Rough figures, taken from calculations and perturbed at random

At the approximate HSE06 level, a nearest-neighbor pair of the Ga vacancy and In in place of one Ga atom in wurtzite GaN (remark: In_Ga–v_Ga can rearrange into a lower defect) shows a neutral binding energy of 0.07 eV. At the approximate HSE06 level, Sc on Hf's site next to Si on Hf's site in HfZrO4 (space group Pc) (an ordered alloy) (remark: some electrons of Sc_Hf–Si_Hf(-2) may be the host's own) shows an association energy for Sc_Hf(-1) + Si_Hf(-1) → Sc_Hf–Si_Hf(-2) of 0.26 eV. At the approximate HSE06 level, N in place of one O atom beside Ca replacing a Hf atom in baddeleyite-type HfO2 (remark: the host may rearrange around Ca_Hf–N_O(+5); Ca_Hf–N_O(+5) may not be converged; the host may rearrange around Ca_Hf(0); N_O(+5) may not be converged) shows a complex binding energy for total charge +5 of 1.19 eV. According to approximate HSE06, a single Ti atom replacing Hf as a nearest neighbour of the H interstitial in hafnon (HfSiO4) has a binding energy of the complex formed via Ti_Hf(-1) + H_i(-1) → Ti_Hf–H_i(-2) of -0.49 eV. According to approximate HSE06, an empty Si lattice site directly beside the Au_Si substitutional defect in diamond cubic Si has a binding energy, neutral complex from neutral partners of 3.25 eV. According to approximate HSE06, a complex of the Li_i defect and the Fe-on-Ga substitution at nearest-neighbour separation in beta-Ga2O3 (space group C2/m) has an energy released by the reaction Fe_Ga(-1) + Li_i(+1) → Fe_Ga–Li_i(0) of 0.86 eV. According to approximate HSE06, F on O's site next to a vacancy of N in sinoite (Si2N2O) (remark: F_O–v_N can rearrange into a lower defect; v_N can rearrange into a lower defect) has a binding energy for E_F pinned at the conduction band's bottom of -0.61 eV. According to approximate HSE06, Sb on Sn's site next to Zn on Sn's site in rutile SnO2 has a binding energy of the 0 complex of 0.59 eV. At the approximate HSE06 level, the nearest-neighbour configuration of the S_P substitutional defect and S at a site normally held by P in zinc-blende InP shows a binding energy with pair and constituents neutral of -0.28 eV. At the approximate HSE06 level, one Ca atom in place of a host Y atom in the first coordination shell of the Ge-on-Y substitution in cubic Y2O3 (space group Ia-3) shows a reaction energy gain for Ca_Y(-1) + Ge_Y(-1) → Ca_Y–Ge_Y(-2) of 0.04 eV. At the approximate HSE06 level, Hf in place of one Al atom next to a N atom occupying an O site in rhombohedral LaAlO3 shows a binding energy (Fermi level at mid-gap) of 0.37 eV. At the approximate HSE06 level, substitutional Zn on the In site paired with one Zn atom in place of a host In atom at nearest-neighbour distance in bixbyite In2O3 shows a binding energy for all-neutral constituents of 1.88 eV. According to approximate HSE06, the N_O-V_O pair in monoclinic ZrO2 (space group P21/c) has a neutral binding energy of 2.85 eV. According to approximate HSE06, a nearest-neighbor pair of N at an O site and substitutional F on the O sublattice in wurtzite ZnO has a binding energy (attraction positive) for F_O(+1) + N_O(0) → F_O–N_O(+1) of 0.15 eV. At the approximate HSE06 level, a vacancy on the Ga sublattice and a single Se atom replacing As side by side in zinc-blende GaAs (space group F-43m) (remark: v_Ga can rearrange into a lower defect) shows a binding energy (positive if they attract) (Se_As(+1) + v_Ga(-2) → Se_As–v_Ga(-1)) of 1.12 eV. At the approximate HSE06 level, a complex of In substituting for Cd and P at a site normally held by Te at nearest-neighbour separation in zinc-blende CdTe shows a fixed-charge binding energy (q = 0) of 0.74 eV.